At the ML-r²SCAN level, Ir3Al on an Al2O3 substrate, with 7 O/nm² at the interface (remark: a learned potential made the glass) shows an ideal work of separation with unrelaxed surfaces of 2.69 J/m^2.

At the ML-r²SCAN level, Rh3Pd on an Al2O3 substrate, with 2 O/nm² at the interface (remark: a learned potential made the glass) shows an ideal work of separation with unrelaxed surfaces of 1.51 J/m^2.